{"formula": "ordered Sc0.25In0.75N", "sg": "Cm, monoclinic", "xc": "ML-r²SCAN", "effective mass of the electron polaron [m_0]": 0.178}
{"formula": "Rh21InB20", "sg": "Pm-3m", "xc": "ML-r²SCAN", "density of states at the Fermi level [per eV per atom]": 0.273}
{"formula": "Ba3Y4O9", "sg": "R32, rhombohedral", "case": "(10-11) surface", "xc": "ML-r²SCAN", "average surface stress (fxx + fyy)/2 (positive in tension) [N/m]": 0.40}
{"formula": "CsFeW2O8", "sg": "C2/c, monoclinic", "xc": "ML-r2SCAN+U shifted to the HSE06 gap", "predicted onset–gap separation (E_onset − E_gap) [eV]": 0.089}